Formula; Space group; Case; Functional; Remark; Result
Th4CaN4; P2/m, No. 10; -; ML-DFT (PBEsol); -; formation energy from the elements -1.40 eV atom⁻¹
Zr2Ge; P3m1, No. 156; neutral vacant germanium site (Va_Ge), Ge-rich; ML-r2SCAN meta-GGA; -; defect formation energy 3.75 eV
Ir4PbTe3; P63/mmc, No. 194; -; ML-r2SCAN meta-GGA; -; ρ(300 K) 52 μΩ-cm
iron(II) nitrate (Fe(NO3)2); P21/c, No. 14; -; ML-r2SCAN+U; -; estimated band gap 2.27 eV
In3ZrAsSe3S2; Cm, No. 8; -; ML-r2SCAN and r2SCAN+rVV10; -; static dielectric constant 17.9
BiLu0.5Al0.5O3–Ba0.5Sr0.5Sn0.5Ti0.5O3 heterointerface, coherently strained to (001)-oriented GdScO3; -; -; an ML model of a dielectric-dependent hybrid + spin-orbit coupling; this method failed a lab check; valence band offset ΔE_v (positive if lower in Ba0.5Sr0.5Sn0.5Ti0.5O3) 0.89 eV
Bi2HgTa4; I4/mmm, No. 139; (1 0 7) face; ML-r2SCAN meta-GGA; -; surface energy σ 0.77 J/m2
FeRh3Ga4; P4/mmm; -; ML-r2SCAN meta-GGA; -; ρ(300 K) 13.6 μΩ-cm